README: all listed values are machine-learned estimates of what the stated method would give and should not be cited as calculations or measurements. Some random noise has been added.

The estimated HSE06 prediction for the binding energy (separated minus paired, all defects neutral) of the nearest-neighbour pair of the V_W defect and one Sc atom in place of a host W atom in bulk 2H-WSe2 is 0.40 eV.
For reference, the estimated HSE06 pair binding strength (energy by which the neutral pair lies below its separate neutral constituents) for S on the Te sublattice directly beside an interstitial N atom in zinc-blende CdTe is 0.7 eV.
Checked the estimated HSE06 defect-pair binding energy (all species neutral, positive for attraction) for Ti at a site normally held by Si and one N atom in an interstitial position on neighbouring sites in Si3N4 and got 1.2 eV.
The estimated HSE06 functional places the complex binding energy (sum of the two neutral formation energies minus that of the neutral pair) for an interstitial Ru atom adjacent to Na at an interstitial site in zinc-blende GaAs at about 0.72 eV.
Note on an interstitial Ti atom paired with an interstitial S atom at nearest-neighbour distance in BeO (P63mc): pairing energy (isolated neutral defects minus neutral pair, positive if bound) with estimated HSE06 is 4.94 eV.
The binding energy (neutral pair relative to its separate neutral parts, positive if bound) for the Be_Si substitutional defect next to a vacant Si site in HfSiO4 (I41/amd), according to estimated HSE06, is -0.62 eV.
The estimated HSE06 result for the binding energy (cost of moving the two defects far apart, all species neutral) of a complex of an interstitial Ni atom and Cr on the W sublattice at nearest-neighbour separation in WSe2 (P63/mmc) is 1.1 eV.
If estimated HSE06 is used for a complex of a single Hf interstitial and the Mg_B substitutional defect at nearest-neighbour separation in bulk hexagonal BN, the resulting neutral-state binding energy is about 5.87 eV.
Checked the estimated HSE06 pair binding strength (energy by which the neutral pair lies below its separate neutral constituents) for a single Na interstitial and a single Zr atom replacing Hf in adjacent positions in the HfO2 (P21/c) lattice and got 1.17 eV.
For reference, the estimated HSE06 pair binding energy (neutral charge states, negative if unbound) for the 1NN complex of Au at an interstitial site with N on the O sublattice in La2O3 (P-3m1) is 1.5 eV.
For the defect binding energy (pair and separate parts all uncharged, positive means bound) for Cu at a site normally held by Ga and an interstitial Ag atom side by side in zinc-blende GaAs, the estimated HSE06 value is 1.8 eV.
Within estimated HSE06, the association energy (energy released on pairing, with all species neutral) for Mo occupying one Cd site as a nearest neighbour of interstitial Nb in zinc-blende CdTe comes to 2.4 eV.
For substitutional C on the In site and Te on the P sublattice side by side in zinc-blende InP, we find the estimated HSE06 neutral complex binding energy to be 1.1 eV.
Using estimated HSE06, we find that the pairwise binding energy for interstitial Ta in the first coordination shell of H substituting for O in SnO (P4/nmm) (remark: all defects neutral) is 0.16 eV.
According to estimated HSE06, the defect-defect binding energy for Na at a site normally held by Ca and a single Sc atom replacing Ca in adjacent positions in the CaF2 (Fm-3m) lattice (remark: all defects neutral) equals 7.74 eV.
